crystalline Cr3Ta on amorphous ZrO2 by ML-r²SCAN (remark: a learned potential made the glass; this method failed a lab check) => effective workfunction Φ_eff 3.82 eV